Surrogate-model predictions for known or invented materials (not calculations)

Calculations on Sn7NiCu2N4 (P1, #1) with ML-r2SCAN yield an enthalpy of formation of 0.0 eV atom⁻¹.
Calculations on ordered In0.5Ga0.5Sb (C2/m, #12) with ML-r²SCAN+rVV10 yield an enthalpy of formation of -0.1 eV atom⁻¹.
Calculations on PbSnIn10La4 (P4/m, #83) with ML-r2SCAN yield an enthalpy of formation of -0.6 eV atom⁻¹.
Calculations on Ga2Ba8Ge (C2/m, #12) with ML-r2SCAN yield an enthalpy of formation of -0.3 eV atom⁻¹.
With ML-r²SCAN+rVV10, we obtain for ordered Sr1.25Ca3.75Bi2O2 (P2/m, #10) an enthalpy of formation of -2.1 eV atom⁻¹.
Calculations on Co5GaTi6Sb4Te2 (Pmm2, #25) with ML-r2SCAN yield an enthalpy of formation of -0.6 eV atom⁻¹.
With ML-r²SCAN+rVV10, we obtain for CuBa2Si (R3m, #160) an enthalpy of formation of -0.3 eV atom⁻¹.
With ML-r2SCAN, we obtain for MoAl3Sc2O11 (Cm, #8) an enthalpy of formation of -3.0 eV atom⁻¹.
Calculations on MgSiAs2 (magnesium silicon arsenide) (R-3m, #166) with ML-r²SCAN+rVV10 yield an enthalpy of formation of -0.2 eV atom⁻¹.
Calculations on Na3TaS4 (sodium tetrathiotantalate) (Pmn2_1, #31) with ML-r²SCAN+rVV10 yield an enthalpy of formation of -1.3 eV atom⁻¹.
With ML-r²SCAN+U, we obtain for FeMnF5 (Cmcm, #63) an enthalpy of formation of -2.8 eV atom⁻¹.
Calculations on Ta6Ba3O11 (P-3m1, #164) with ML-r²SCAN+rVV10 yield an enthalpy of formation of -2.8 eV atom⁻¹.
With ML-r²SCAN+rVV10, we obtain for beta-Tl2UO8Te2 an enthalpy of formation of -1.7 eV atom⁻¹.
Calculations on Hf2Pd4Sn3 (C2/m, #12) with ML-r2SCAN yield an enthalpy of formation of -0.6 eV atom⁻¹.
Calculations on Y4CrPd16W (I-4m2) with ML-r2SCAN yield an enthalpy of formation of -0.6 eV atom⁻¹.
With ML-r²SCAN+rVV10, we obtain for MnBaRbS4 (P2_1/m, #11) an enthalpy of formation of -1.3 eV atom⁻¹.